Estimated by a model fitted to DFT

| formula | theory | remark | work of separation [J/m²] |
|---|---|---|---|
| tetragonal IrO2(100) on hexagonal LaGa2(0001) | ML-estimated r2SCAN+rVV10 | - | 4.93 |
| Fm-3m Ag(111) on Im-3m Na(111) | ML-estimated r2SCAN+rVV10 | - | 1.07 |
| Pnma TiB(001) on P6/mmm TiB2(10-11) | ML-estimated r2SCAN+rVV10 | - | 3.79 |
| cubic BaNbO3(111) on cubic RuAl(100) | ML-estimated r2SCAN+rVV10 | - | 3.94 |
| Tl(0001) on NiSi2(111) (fluorite structure) | ML-estimated r2SCAN+rVV10 | this method has passed no lab check, and failed one on pairs that react | 1.23 |
| Cu3Au(111)/La-terminated X1 oxyorthosilicate-type La2SiO5(010) stack | ML-estimated r2SCAN+rVV10 | this method failed a lab check: a work of adhesion's change between two substrates | 0.9 |
| cubic TiRu(100) on orthorhombic Fe3C(110) | ML-estimated r2SCAN+rVV10 | - | 4.54 |
| Cc Cu2SiS3(010) on I4/mmm BaO2(001) | ML-estimated r2SCAN+rVV10 | - | 1.18 |
| Fm-3m YP(100) on Pm-3m LiTl(110) | ML-estimated r2SCAN+rVV10 | - | 0.85 |
| cubic YPt3(100) on cubic LaPd3(100) | ML-estimated r2SCAN+rVV10 | - | 4.16 |
| Ba(110)/thortveitite-type Sc2Si2O7(110) stack | ML-estimated r2SCAN+rVV10 | this method failed a lab check: a work of adhesion's change between two substrates | 0.74 |
| trigonal Ta2N(11-2-1) on cubic YAg(110) | ML-estimated r2SCAN+rVV10 | - | 2.72 |
| P4/nmm LaOF(101) on R-3m RbLuSe2(0001) | ML-estimated r2SCAN+rVV10 | - | 0.25 |
| orthorhombic ZrGe2(010) on orthorhombic Gd3NbO7(010) | ML-estimated r2SCAN+rVV10 | this method failed a lab check: work of separation | 0.98 |
| rhombohedral Ni3S2(21-31) on cubic BaSnO3(110) | ML-estimated r2SCAN+rVV10 | this method failed a lab check: work of separation | 0.91 |
| cubic Pb(111) on orthorhombic MoGe2(001) | ML-estimated r2SCAN+rVV10 | - | 2.08 |
| hexagonal Re(10-10) on tetragonal FeF2(101) | ML-estimated r2SCAN+rVV10 | this method failed a lab check: work of separation | 1.8 |
| cubic NbRh3(100) on orthorhombic TiB(001) | ML-estimated r2SCAN+rVV10 | - | 5.1 |
| hexagonal Ti5Si3(10-10) on cubic TbMg(110) | ML-estimated r2SCAN+rVV10 | - | 2.68 |
| tetragonal CaZnF4(001) on trigonal CaI2(0001) | ML-estimated r2SCAN+rVV10 | - | 0.27 |
| hexagonal AlTi4N3(0001) on tetragonal Mn2Au(001) | ML-estimated r2SCAN+rVV10 | - | 3.81 |
| cubic ScRh3(110) on orthorhombic Ca3GeO(121) | ML-estimated r2SCAN+rVV10 | this method failed a lab check: work of separation | 2.31 |
| Sb(0001) on Ni2B(112) (CuAl2 structure) | ML-estimated r2SCAN+rVV10 | this method has passed no lab check, and failed one on pairs that react | 1.95 |
| orthorhombic La2TiO5(100) on cubic ScF3(110) | ML-estimated r2SCAN+rVV10 | - | 1.9 |